A fitted model's guesses for materials that may not exist (not calculations).

the interface between PtY and a-HfO2, interfacial oxygen 4.5 nm⁻² was studied in ML-DFT (r2SCAN) (remark: a learned potential made the glass), where its work per unit area to separate the interface without relaxation equals 3.62 J/m².